# Approximate values from a learned model for real and hypothetical materials (not calculations)

At the ML-r2SCAN+rVV10 level, Sr3SbTe6 in Pm shows a bulk modulus K of 33.7 GPa.

At the ML-r²SCAN level, Au3IrY4 in P4/mmm shows a bulk modulus K of 103 GPa.

According to ML-r²SCAN, Sn7Cu3GaTaLa2 in Cmcm has a bulk modulus K of 82 GPa.

At the ML-r2SCAN+U+rVV10 level, Ni3Cd2O8 in I41cd shows a bulk modulus K of 158 GPa.

According to ML-r2SCAN+rVV10, H5Se22N3O35 in P-1 has a bulk modulus K of 24.3 GPa.

According to ML-r²SCAN, AlAuCa in Imma has a bulk modulus K of 78 GPa.

According to ML-r²SCAN, IrLi4N2 in P63/mmc has a bulk modulus K of 74 GPa.

According to ML-r2SCAN+rVV10, H2SiCO in Cmc21 has a bulk modulus K of 31.4 GPa.

At the ML-r2SCAN+U level, Cs2MnFeO4F3 in P21/c shows a bulk modulus K of 34.7 GPa.

At the ML-r2SCAN+rVV10 level, dilanthanum tritelluride in I-42d shows a bulk modulus K of 52 GPa.

According to ML-r²SCAN, Nb4Rh5 in I4/mmm has a bulk modulus K of 239 GPa.

At the ML-r²SCAN level, Ga2Au4Cu3 in C2/m shows a bulk modulus K of 140 GPa.